Within ML-r²SCAN, TmNbSe4 [#15] is found to have a universal anisotropic index of 2.37.